Neural-network predictions for materials that may not exist

According to ML-r2SCAN meta-GGA, a monoclinic N18Ta35W(1 3 -1) slab in No. 8 has a work function of 4.08 eV.
According to ML-G0W0 with spin-orbit coupling, tetragonal Br3CdHfI3 in No. 75 has a predicted band gap of 3.74 eV.
At the ML-r2SCAN+rVV10 level, glassy Sc18C53H29 (mass density 2.234 g cm⁻³) (remark: a learned potential made the glass) shows a formation energy of -0.11 eV/atom.
According to ML-r2SCAN+rVV10 with HSE06 band edges, nitrogen replacing selenium in rhombohedral Cd4S3Se in No. 160 (remark: further charges may be stable) has a transition level above valence band (0/-1) of 0.39 eV.
According to ML-HSE06 hybrid DFT, a triclinic K2N4NiO12(0 1 -1) slab in No. 2 (from the bulk band edges) has an ionization potential of 7.53 eV.
At the ML-r2SCAN meta-GGA level, LaAu5 in P6/mmm shows a bulk modulus of 119 GPa.
According to ML-r2SCAN, quasi-harmonic to first order, Ho5Sc6Cu3S6 in C2/m has a mean linear thermal expansion at 300 K by r2SCAN of 11.4 10⁻⁶/K.
At the ML-r2SCAN+rVV10 with HSE06 band edges level, P-3m1 La2O2S(0001)/Fm-3m LiI(110), fit 2 shows a valence offset (film less substrate) of -0.30 eV.